Estimates for ideal, clean interfaces

## P4/mmm FePt (101) on I41/amd SrCu2O2 (100)
ML-predicted r2SCAN+rVV10 results
remark: this method failed a lab check: work of separation
work of separation per unit area: 1.37 J/m^2

## Pnma NiSi (001) on P63mc GaN (11-20)
ML-predicted r2SCAN+rVV10 results
remark: this method failed a lab check: work of separation
work of separation per unit area: 2.4 J/m^2

## Pm-3m ThRh3 (111) on P-421c Pd4S (100)
ML-predicted r2SCAN+rVV10 results
work of separation per unit area: 3.65 J/m^2

## P42/mnm FeF2 (001) on F-43m YNiBi (100)
ML-predicted r2SCAN+rVV10 results
work of separation per unit area: 1.68 J/m^2